Surrogate-model predictions

zircon-type hafnium(IV) silicate, sodium replacing silicon adjacent to an interstitial vanadium atom by surrogate HSE06 → complex binding energy (isolated defects minus complex) for Na_Si^{0} + vanadium_i^{3+} ⇌ (Na_Si–vanadium_i)^{3+} 1.43 eV
silicon, Se at a site normally held by Si and one Cl atom in place of a host Si atom on neighbouring sites by surrogate HSE06 → stabilization energy of the pair in Cl_Si(0) + Se_Si(0) → Cl_Si–Se_Si(0) 2.4 eV
cubic CdTe, complex of Br substituting for Te and In replacing a Cd atom by estimated HSE06 → binding energy of the +2 complex -0.28 eV
wurtzite AlN (P63mc), Ta at a site normally held by Al and one Ti atom in place of a host Al atom on neighbouring sites by estimated HSE06 → binding energy (positive if they attract) (Ta_Al(+2) + Ti_Al(+1) → Ta_Al–Ti_Al(+3)) -1.04 eV
2H-MoS2, single Se atom replacing S as a nearest neighbour of the Cr_i defect by surrogate HSE06 (remark: shallow levels aren't counted) → +1/0 thermodynamic level (from VBM) 1.29 eV
wurtzite GaN (P63mc), nearest-neighbor pair of a Ni_i interstitial and a P_N substitution by ML-HSE06 → binding energy of the complex formed via P_N(0) + Ni_i(0) → P_N–Ni_i(0) 0.26 eV
rutile GeO2, mobile interstitial C in charge state +2 by estimated r2SCAN → rate-limiting migration barrier 1.5 eV
β-Ga2O3, As atom occupying an O site paired with W replacing a Ga atom by ML-HSE06 (remark: shallow levels aren't counted) → +4/+2 ionization level above the VBM 1.05 eV
monoclinic O2Zr (P21/c, monoclinic), Y substitutional on Zr paired with interstitial vanadium by ML-HSE06 → binding energy (positive if they attract) (Fermi level at the conduction band's bottom) -0.01 eV
theta-Al<sub>2</sub>O<sub>3</sub>, defect pair of a vanadium interstitial and Zr incorporated on the Al sublattice by ML-DFT-HSE06 → binding energy of the complex ((Zr<sub>Al</sub>-vanadium<sub>i</sub>)<sup>-1</sup> from Zr<sub>Al</sub><sup>-1</sup> + vanadium<sub>i</sub><sup>0</sup>, energy cost of separating the pair) 1.39 eV
fluorite CeO2, Hf on Ce's site next to Nb on Ce's site by ML-predicted HSE06 (remark: shallow levels aren't counted) → E(+2/+1) − E_VBM 0.66 eV
zinc-blende GaP, nearest-neighbor pair of an Y atom occupying a Ga site and Ag on the Ga site by ML-estimated HSE06 → charge-neutral pair binding energy 0.12 eV
SiO2 (P3221), B migration by the interstitial mechanism, α-quartz, charge 0 by ML-estimated r2SCAN → migration barrier 2.28 eV
AlAs, interstitial Br atoms [+1], zinc-blende by estimated r2SCAN → migration barrier 1.29 eV
zinc-blende ZnTe, Si(i), q = -2 by ML-predicted r2SCAN → long-range migration barrier 0.73 eV
litharge-type SnO, Ti in interstitial configuration with charge +3 by ML-predicted r2SCAN → migration barrier 0.96 eV
C (Fd$\bar{3}$m), defect pair of the vanadium interstitial and a substitutional S impurity by estimated HSE06 → complex binding energy for ($\mathrm{S_{C}}$-$\mathrm{vanadium_{i}}$)$^{4+}$ formed from $\mathrm{S_{C}}^{2+}$ + $\mathrm{vanadium_{i}}^{2+}$ (positive = bound) -3.09 eV
bixbyite Sc2O3, -1 state of Sb_Sc with a neighbouring V_Sc by ML-estimated HSE06 → migration barrier 2.94 eV
germanium, Cl at an interstitial site and F substituting for Ge side by side by ML-estimated HSE06 (remark: shallow levels aren't counted) → E(0/-1) − E_VBM 0.72 eV
HfZrO4 (Pc), nearest-neighbor pair of Ta in place of one Zr atom and a F atom occupying an O site, an ordered alloy by estimated HSE06 (remark: shallow levels aren't counted) → +1/0 thermodynamic level (from VBM) 4.9 eV
InP (indium phosphide) (F-43m), diffusion of interstitial vanadium, zinc-blende, charge state +2 by ML-estimated r2SCAN meta-GGA → migration barrier 1.4 eV
cuprite (Cu2O), barium substitutional on copper paired with a vanadium interstitial defect by ML-HSE06 hybrid DFT (remark: shallow levels aren't counted) → Ec − ε(2+/+) 1.04 eV
bulk 2H-WSe2, substitutional Al on the W site adjacent to the O-on-Se substitution by ML-estimated HSE06 → complex binding energy, Al_W(-3) + O_Se(0) → Al_W–O_Se(-3) 0.32 eV
zinc-blende GaAs (F-43m), H_i defect in the first coordination shell of C occupying one Ga site by ML-predicted HSE06 (remark: shallow levels aren't counted) → E(+2/0) − E_VBM 0.25 eV